# Surrogate-model predictions for known or invented materials (not calculations)

With ML-DD-r²SCANH with spin-orbit coupling, we obtain for rhombohedral Zn₂ScAlS₅ (space group R3m, no. 160) an estimated VBM–CBM gap of 2.68 eV.
Calculations on hexagonal Ba₉Al₁₁GaO₄₁ (space group P6₃/mmc, no. 194) with ML-HSE06 yield an estimated VBM–CBM gap of 4.79 eV.
With ML-DD-r²SCANH with spin-orbit coupling, we obtain for monoclinic Ga₅AgTe₄Se₄ (space group C2, no. 5) an estimated VBM–CBM gap of 1.57 eV.
With ML-HSE06, we obtain for orthorhombic ZnGaSbTe (space group Pmn2₁, no. 31) an estimated VBM–CBM gap of 1.39 eV.
With ML-HSE06, we obtain for CdAlF5 (space group Immm) an estimated VBM–CBM gap of 6.98 eV.
Calculations on CaGe2F6 (space group P-3c1) with ML-HSE06 yield an estimated VBM–CBM gap of 5.39 eV.
Calculations on hexagonal Sr₃LuB₉O₁₈ (space group P6₃/m, no. 176) with ML-HSE06 yield an estimated VBM–CBM gap of 7.04 eV.
Calculations on tetragonal La₂VZnN (space group P4/mmm, no. 123) with ML-HSE06 yield an estimated VBM–CBM gap of 0.00 eV.
Calculations on Bi8Te3 (space group R-3m) with ML-HSE06 yield an estimated VBM–CBM gap of 0.00 eV.
Calculations on AlAsF6 (space group R-3) with ML-HSE06 yield an estimated VBM–CBM gap of 6.44 eV.
With ML-DD-RSH-CAM with spin-orbit coupling, we obtain for NaHf2Sb3O12 (space group R-3c) an estimated VBM–CBM gap of 6.80 eV.
With ML-HSE06, we obtain for triclinic CsSmHP₃O₁₀ (space group P1̄, no. 2) (remark: 4f levels left out) an estimated VBM–CBM gap of 7.35 eV.
Calculations on trigonal Mg₂Ga₂Se₅ (space group P3̄m1, no. 164) with ML-HSE06 yield an estimated VBM–CBM gap of 1.41 eV.
With ML-HSE06, we obtain for La(SeH)Se (space group Pmn21) an estimated VBM–CBM gap of 2.72 eV.
Calculations on tetragonal RuInGa₂ (space group P4₂nm, no. 102) with ML-HSE06 yield an estimated VBM–CBM gap of 0.74 eV.
Calculations on Ba4HfO6 (space group R-3c) with an ML model of an optimally tuned hybrid with spin-orbit coupling yield an estimated VBM–CBM gap of 5.30 eV.